A fitted model's guesses:

Formula & Theory & Work per unit area to rigidly separate the interface [J/m2] \\
\hline
single-layer SnO/Rh(100) & ML-r2SCAN+rVV10 & 2.68 \\